Estimated by a model fitted to DFT

Calculations on I4/m Ta4N5(100) on Pnma Ru2Si(100) with ML-predicted r2SCAN+rVV10 yield a work of separation of 3.83 J m-2. Calculations on cubic HfMo2 (100) covered by orthorhombic Ir2Si (001) with ML-predicted r2SCAN+rVV10 yield a work of separation of 5.51 J m-2.